Surrogate-model predictions (not calculations)

Crystal; Symmetry; Theory; Remark; Result
hexagonal Ca3La7YTe12; P6_3/mmc; ML-r2SCAN+rVV10; -; imaginary part of the interband dielectric function at 1.25 eV 3.70
hexagonal KAu2Cd3; P6/mmm; ML-r²SCAN; -; reflectance at a wavelength of 633 nm 74.1 %
triclinic GaFe10CuSi5C2; P1; ML-r²SCAN; probably metallic, and in good metals electrons carry most of the heat; amorphous limit of the lattice thermal conductivity 1.59 W m⁻¹ K⁻¹
CuNi4O8; R-3m; ML-r2SCAN+U; -; elastic constant C12 102 GPa